Predictions of a model fitted to DFT

With ML-DFT-r2SCAN, we obtain for the (010) surface of LiFe4N4 [P21/m] a surface energy of 1.11 J/m². With ML-DFT-r2SCAN, we obtain for the (0001) face of Ti₄Sn₂C₃ [P-3m1] a surface energy of 0.48 J/m². With ML-DFT-r2SCAN, we obtain for the (100) face of P₅Ga₃ [Pbam] a surface energy of 0.58 J/m². Calculations on the (130) surface of ZrSi2 [Cmcm] with ML-DFT-PBEsol yield a surface energy of 1.80 J/m². With ML-DFT-r2SCAN, we obtain for the (11-22) face of Ru₃Fe₂Ge₃ [P6₃/mcm] a surface energy of 1.54 J/m². With ML-r²SCAN+rVV10, we obtain for the (10-11) face of Eu₂PoS [R-3m] a surface energy of 0.87 J/m². Calculations on the (101) surface of ScIn8 [I4/mmm] with ML-DFT-r2SCAN yield a surface energy of 0.48 J/m². Calculations on the (103) surface of AgCd2BaTe4 [I-4] with ML-DFT-r2SCAN yield a surface energy of 0.27 J/m². Calculations on the (10-10) face of PbCoRuO₆ [P312] with ML-DFT-r2SCAN yield a surface energy of 1.01 J/m². With ML-DFT-r2SCAN, we obtain for the (10-10) face of Li₄Ag₄Ga [P-3m1] a surface energy of 0.76 J/m². With ML-DFT-r2SCAN, we obtain for the (20-1) face of Pd₆Ga₅ [Cm] a surface energy of 1.24 J/m². Calculations on the (102) face of YTiNi [Pbcn] with ML-DFT-PBEsol yield a surface energy of 1.63 J/m². Calculations on the (104) face of Ti₂Mn₂CoRhSi₂ [P-4m2] with ML-DFT-r2SCAN yield a surface energy of 2.60 J/m². With ML-r²SCAN+rVV10, we obtain for the (10-12) face of VSi₂ [P6₄22] a surface energy of 2.47 J/m². With ML-r²SCAN+rVV10, we obtain for the (001) surface of AsPS4 [P-1] a surface energy of 0.12 J/m². Calculations on the (110) face of Sr₃SnO [Pm-3m] with ML-r²SCAN+rVV10 yield a surface energy of 0.84 J/m². With ML-DFT-r2SCAN, we obtain for the (310) face of LiIr₂Ga [Pm-3n] a surface energy of 1.93 J/m². With ML-DFT-r2SCAN, we obtain for the (01-14) face of Pd₅Mo₆ [P-3m1] a surface energy of 2.19 J/m². With ML-DFT-r2SCAN, we obtain for the (101) face of PdCu₄ [I4/m] a surface energy of 1.81 J/m². Calculations on the (001) face of MnGe₂Se₄ [C2/m] with ML-r²SCAN+rVV10 yield a surface energy of 0.19 J/m². Calculations on the (100) face of Y₁₇Zr₆WO₃₆ [P1] with ML-DFT-r2SCAN yield a surface energy of 1.23 J/m². Calculations on the (110) surface of IrNiSi [F-43m] with ML-DFT-r2SCAN yield a surface energy of 2.27 J/m². Calculations on the (012) face of K₈Sr₄Sn₂As₂P₉ [P-1] with ML-DFT-r2SCAN yield a surface energy of 0.42 J/m². With ML-r²SCAN+U+rVV10, we obtain for the (011) surface of Ba2MoO5 [P212121] a surface energy of 0.73 J/m².